These calculated values have been blurred a little, so none is exact.

Turning to substitutional C on Ge or Si sites at the Si0.75Ge0.25/Si(001) interface (1.69×10¹⁴/cm²) (remark: the alloy is an ordered stand-in), the approximate hybrid DFT (HSE06) ΔE_seg (Si0.75Ge0.25 bulk → interface) amounts to -0.10 eV.
The approximate DFT (r2SCAN) data give the impurity energy at the interface relative to the Si interior for magnesium occupying germanium or silicon sites at the interface of silicon grown on (001)-oriented Si0.75Ge0.25 (0.83×10¹⁴/cm²) (remark: the alloy is an ordered stand-in) as about -0.2 eV.
The short answer is that the approximate hybrid DFT (HSE06) impurity energy at the interface relative to the Ge interior for GaAs on Ge(001) with Be incorporated on Ge sites at the interface (1.55×10¹⁴/cm²) is -0.59 eV.
Here the impurity energy at the interface relative to the Ge interior for Se_Ge or Se_Si at the Ge/Si0.25Ge0.75(001) heterointerface (1.59×10¹⁴/cm²) (remark: the alloy is an ordered stand-in) is given by approximate hybrid DFT (HSE06) as about -0.2 eV.
We report the approximate hybrid DFT (HSE06) impurity energy at the interface relative to the Ge interior for the Ge/Si(001) heterojunction with F incorporated interstitially at the interface (1.69×10¹⁴/cm²) as about -0.08 eV.
Approximate DFT (r2SCAN) predicts the ΔE_seg (Si0.5Ge0.5 bulk → interface) for substitutional Sb on Ge or Si sites at the Si0.5Ge0.5/Si(111) interface (0.65×10¹⁴/cm²) (remark: the alloy is an ordered stand-in) to be about -0.1 eV.
The table lists the approximate hybrid DFT (HSE06) ΔE_seg (Si0.5Ge0.5 bulk → interface) for substitutional Se on Ge or Si sites at the Si0.5Ge0.5/Si(111) interface (1.95×10¹⁴/cm²) (remark: the alloy is an ordered stand-in) as -0.03 eV.
Evaluating the impurity energy at the interface relative to the Ge interior for interstitial Cl at the Ge/Si0.25Ge0.75(001) interface (1.59×10¹⁴/cm²) (remark: another sort of site lies lower; the alloy is an ordered stand-in) with approximate DFT (r2SCAN) gives -0.18 eV.
The approximate DFT (r2SCAN) result for the ΔE_seg (Si0.5Ge0.5 bulk → interface) of substitutional In on Ge or Si sites at the Si0.5Ge0.5/Si(001) interface (1.69×10¹⁴/cm²) (remark: the alloy is an ordered stand-in) is about 0.03 eV.
For the impurity energy at the interface relative to the Si interior for lead occupying germanium or silicon sites at the interface of silicon grown on (001)-oriented Si0.75Ge0.25 (1.66×10¹⁴/cm²) (remark: the alloy is an ordered stand-in), the approximate hybrid DFT (HSE06) value is about 0.02 eV.
For N in place of Sb at the interface of InAs on GaSb(001) (0.66×10¹⁴ per cm²), we find the approximate DFT (r2SCAN) ΔE_seg (GaSb bulk → interface) to be -0.37 eV.
The approximate DFT (r2SCAN) number for the ΔE_seg (In0.5Ga0.5As bulk → interface) of Zn_Al, Zn_Ga or Zn_In at the In0.5Al0.5As/In0.5Ga0.5As(001) interface (0.72×10¹⁴/cm²) is 0.0 eV.
The ΔE_seg (In0.25Ga0.75As bulk → interface) that approximate hybrid DFT (HSE06) assigns to H_i at the In0.25Ga0.75As/GaAs(001) heterointerface (1.56×10¹⁴/cm²) is about 0.05 eV.
For reference, the approximate hybrid DFT (HSE06) ΔE_seg (In0.25Ga0.75N bulk → interface) for Al in place of Ga or In at the interface of In0.25Ga0.75N on GaN(0001) (2.85×10¹⁴ per cm²) is -0.04 eV.
For the ΔE_seg (GaSb bulk → interface) for N substituting for Sb at the InAs/GaSb(001) heterointerface (0.66×10¹⁴/cm²), the approximate DFT (r2SCAN) value is -0.39 eV.
Question: For interfacial Zn occupying Al or In lattice sites in the In0.5Al0.5As/InP(001) heterostructure (1.43×10¹⁴/cm²), what is the ΔE_seg (In0.5Al0.5As bulk → interface) in approximate DFT (r2SCAN)? Answer: 0.03 eV.
Note that the approximate DFT (r2SCAN) ΔE_seg (GaAs bulk → interface) for interfacial B occupying Ga or In lattice sites in the In0.25Ga0.75As/GaAs(001) heterostructure (1.56×10¹⁴/cm²) is -0.11 eV.
We consider Cu in an interfacial interstitial site of the Si0.5Ge0.5/Ge(001) heterostructure (1.55×10¹⁴/cm²) (remark: another sort of site lies lower; the alloy is an ordered stand-in), for which the approximate DFT (r2SCAN) impurity energy at the interface relative to the Ge interior is -0.36 eV.
